Estimates, from a fitted model

ML-estimated elastic stiffness constant C12 [GPa]:
Nd3Tl2AgBr6Cl6 22
Cd₂Si 42
Cu₀.₉₃Au₀.₀₇ 120
SrMg(CO3)2 66
Y₀.₉₅Sc₀.₀₅ 29
EuZn₂Fe₁₄ 79
InAg 62
Fe0.8958Mn0.0471O 120